Estimated by a model fitted to DFT

formula  space group  system  method  remark  result
4H-silicon carbide  P6₃mc, No. 186  Ca substitutional on C next to the vanadium interstitial  estimated HSE06  -  pairing energy for Ca_C[+] + vanadiumᵢ[2+] ⇌ (Ca_C-vanadiumᵢ)[3+] (energy cost of separating the pair) 1.46 eV
wurtzite GaN  P63mc  Ba on Ga's site next to interstitial Be  estimated HSE06  -  pairing energy for Ba_Ga[-] + Beᵢ[2+] ⇌ (Ba_Ga-Beᵢ)[+] (energy cost of separating the pair) 1.61 eV
zinc-blende Si₀.₅Ge₀.₅  -  P substitutional on Si next to the Mn interstitial, an ordered alloy  ML-HSE06  -  pairing energy for neutral pair from neutral constituents (energy cost of separating the pair) 0.4 eV
β-gallium oxide  C2/m, No. 12  Ca substitutional on Ga next to the Ni interstitial  ML-HSE06  shallow levels aren't counted  (+/0) charge transition level above the VBM 2.99 eV